The following values are all machine-learning estimates of the named functional's results, rather than calculations or measurements. Some random noise has been added.

For a system consisting of the W(110)/Sr-ended SrVO3(001) (cubic perovskite structure) stack with N at 1/3 monolayer coverage between the layers (remark: this method has passed no lab check, and failed one on pairs that react), the estimated r2SCAN+rVV10 relaxed separation energy per unit area is about 1.20 J/m².
The estimated r2SCAN+rVV10 data give the relaxed separation work (lower of the values for leaving the impurity on the film or on the substrate) for the Sb(0001)-on-NiSi(111) (MnP structure) interface carrying a sheet density of 7.0e14 O atoms per cm² (remark: this method has passed no lab check, and failed one on pairs that react) as about 0.49 J/m².
The estimated r2SCAN+rVV10 value of the film-substrate work of separation (including relaxation, with the impurity remaining on the surface where it is more stable) for AlF3(01-12) (rhombohedral trifluoride structure) covered first with 11.8 Al atoms per square nanometre and then with Al(111) (remark: this method failed a lab check: a work of adhesion's change between two substrates) is 0.4 J/m².
In estimated HSE06, the binding energy (neutral pair relative to its separate neutral parts, positive if bound) associated with the product of the Mn interstitial falling into a vacancy on the Cu sublattice in cuprite Cu2O is 2.93 eV.
This section concerns the F interstitial added to a vacant site bordered by one S in substitutional positions in Si (Fd-3m) (remark: all defects neutral), whose stepwise interstitial binding energy in estimated HSE06 is about 3.2 eV.
Using estimated r2SCAN+rVV10, we find that the work of separation (relaxed, with the impurity staying on whichever surface gives the lower energy) for Au(111) on Pt-ended PtCoO2(0001) (delafossite structure) with F at an areal density of 4.2 nm^-2 where the two meet (remark: this method has passed no lab check, and failed one on pairs that react) is 2.1 J/m².
This section concerns Co substituting for Mo and Hf on the Mo sublattice in adjacent positions in the MoS2 (P63/mmc) lattice, whose pair stabilization energy (energy saved by combining two neutral defects into a neutral complex) in estimated HSE06 is 0.10 eV.
